Within ML-hybrid DFT (HSE06), non-crystalline Ge<sub>12</sub>Sb<sub>7</sub>Te<sub>81</sub> (remark: a learned potential made the glass) is found to have a predicted electronic band gap ignoring tail states of 1.19 eV. Within ML-hybrid DFT (HSE06), non-crystalline Si<sub>0.76</sub>Sc<sub>0.21</sub>Ti<sub>0.03</sub>O<sub>1.895</sub> (remark: a learned potential made the glass) is found to have a predicted energy gap including band tails of 5.31 eV. non-crystalline Si<sub>0.41</sub>Ti<sub>0.3</sub>La<sub>0.29</sub>O<sub>x</sub>N<sub>y</sub> (N/(N+O) = 0.1) was studied in ML-DFT (r2SCAN) (remark: a learned potential made the glass), where its predicted energy gap including band tails equals 2.80 eV. amorphous As34Ge10Si6S42Se8 was studied in ML-hybrid DFT (HSE06) (remark: a learned potential made the glass), where its predicted electronic band gap ignoring tail states equals 2.48 eV. non-crystalline MgO-Al<sub>2</sub>O<sub>3</sub>-SiO<sub>2</sub> (27.7 mol% SiO<sub>2</sub> and 15.6 mol% Al<sub>2</sub>O<sub>3</sub>, balance MgO) was studied in ML-hybrid DFT (HSE06) (remark: a learned potential made the glass), where its predicted energy gap including band tails equals 5.08 eV. amorphous Si58Sc36Yb6 oxide was studied in ML-hybrid DFT (HSE06) (remark: a learned potential made the glass), where its predicted energy gap including band tails equals 5.55 eV. amorphous Sc35Sr29Sb24Ti12 oxide was studied in ML-DFT (r2SCAN) (remark: a learned potential made the glass), where its predicted energy gap including band tails equals 3.57 eV. amorphous Si52Y48 oxynitride with 37% N was studied in ML-DFT (r2SCAN) (remark: a learned potential made the glass), where its predicted energy gap including band tails equals 3.45 eV.